{"formula": "ZrTiSe2", "sg": "Pmn21", "xc": "ML-r2SCAN", "ε2^inter(1.25 eV)": 25}
{"formula": "DyPtAl", "sg": "R-3m", "xc": "ML-r2SCAN", "remark": "probably metallic, and in good metals electrons carry most of the heat", "lower limit of lattice thermal conductivity [W/m-K]": 0.59}